Machine-learning estimates, not calculations

| Formula | Theory | Remark | Work of separation [J m-2] |
|---|---|---|---|
| I4/m Nb₅Te₄(110)/R3̄m antimony(0001) junction | ML-r²SCAN+rVV10 | - | 0.3 |
| Pm3̄m Ti₃AlN(110)/Fm3̄m magnesium oxide (100) junction | ML-r²SCAN+rVV10 | this method failed a lab check: work of separation | 2 |
| P63/mmc Ti3SiC2(0001) on 6H SiC(0001)A | ML-r²SCAN+rVV10 | this method failed a lab check: work of separation | 5.2 |
| Cmcm vanadium monoboride (001)/R3̄m thallium bismuth sulfide (0001) junction | ML-r²SCAN+rVV10 | this method failed a lab check: work of separation | 0.8 |
| Rh(111) on Sn-ended Zr2SnC(0001) (211 MAX structure) | ML-r²SCAN+rVV10 | this method has passed no lab check, and failed one on pairs that react | 3.8 |
| Pnma BaCeO3(010) on Pm-3m PbTiO3(100) | ML-r²SCAN+rVV10 | - | 1.5 |
| P213 CoSi(100) on Fm-3m ScSe(100) | ML-r²SCAN+rVV10 | - | 1.9 |
| P3121 GeO2(01-11) on F-43m GaN(110) | ML-r²SCAN+rVV10 | - | 1.5 |
| Pm3̄m YbHg(110)/Pnnm Ti₂Se(100) junction | ML-r²SCAN+rVV10 | - | 2 |
| F-43m GaAs(100) on C2/m Gd3BiO3(100) | ML-r²SCAN+rVV10 | - | 1.1 |
| R3̄m LiPb(112̄0)/P4₂/mnm molybdenum dioxide (100) junction | ML-r²SCAN+rVV10 | - | 1.4 |
| Cmcm Nb₂B₃(010)/P6₃/mmc molybdenum diselenide (0001) junction | ML-r²SCAN+rVV10 | this method failed a lab check: work of separation | 1.4 |
| P6/mmm yttrium disilicide (101̄1)/P2₁/c molybdenum dioxide (010) junction | ML-r²SCAN+rVV10 | - | 1.5 |
| P6₃/mmc osmium(0001)/Pm3̄m Ca₃PN(100) junction | ML-r²SCAN+rVV10 | this method failed a lab check: work of separation | 1.9 |
| Pnma Pt₂Ge₃(100)/Pnma zirconium monogermanide (001) junction | ML-r²SCAN+rVV10 | - | 2.6 |
| P6₃/mmc ruthenium(0001)/P6₃/mcm Hf₅Si₃(0001) junction | ML-r²SCAN+rVV10 | - | 4.5 |
| scheelite-structured calcium molybdate (112) with a Pt₃Sn(111) overlayer | ML-r²SCAN+rVV10 | this method failed a lab check: a work of adhesion's change between two substrates | 0.7 |
| Im3̄m chromium(111)/P4₂/mnm tantalum dioxide (110) junction | ML-r²SCAN+rVV10 | - | 2.6 |
| Fm-3m YB12(111) on P-31c Ti6O(0001) | ML-r²SCAN+rVV10 | - | 8.6 |
| P4/nmm lanthanum copper oxyselenide (100)/Fm3̄m magnesium silicide (110) junction | ML-r²SCAN+rVV10 | - | 0.9 |
| I4₁/amd scandium phosphate (100)/P4₁2₁2 tellurium dioxide (110) junction | ML-r²SCAN+rVV10 | - | 0.6 |
| Fm-3m Cu(100) on P21/c Ba2Bi2O5(100) | ML-r²SCAN+rVV10 | this method failed a lab check: work of separation | 1 |
| P6₃/mmc Ta₂GaC(0001)/Fm3̄m lithium selenide (111) junction | ML-r²SCAN+rVV10 | this method failed a lab check: work of separation | 1 |
| I4/mmm In(001) on R-3m BaSiF6(11-20) | ML-r²SCAN+rVV10 | this method failed a lab check: work of separation | 0.2 |
| I4/mmm tungsten disilicide (001)/P4̄m2 InGaSb₂(001) [zincblende (100)] junction | ML-r²SCAN+rVV10 | this method failed a lab check: work of separation | 1.6 |
| Pnma lanthanum rhodate (100)/F4̄3m gallium arsenide (110) junction | ML-r²SCAN+rVV10 | - | 1.8 |
| Pm3̄m SmRh(100)/Pm3̄m VIr₃(100) junction | ML-r²SCAN+rVV10 | - | 5.1 |
| P4/mcc tantalum tetratelluride (100)/Pnma SrCaSi(100) junction | ML-r²SCAN+rVV10 | this method failed a lab check: work of separation | 1.6 |
| R3̄m MgB₉N(0001)/Fdd2 palladium tetrafluoride (010) junction | ML-r²SCAN+rVV10 | - | 6.4 |
| Pm3̄m PrCd(100)/Pm3̄n trimolybdenum silicide (110) junction | ML-r²SCAN+rVV10 | - | 3.4 |
| Fd-3m TiW(100) [bcc (100)] on Fd-3m YRh2(111) | ML-r²SCAN+rVV10 | - | 3.9 |
| I-42d CuAlTe2(110) on F-43m InAs(110) | ML-r²SCAN+rVV10 | - | 1.2 |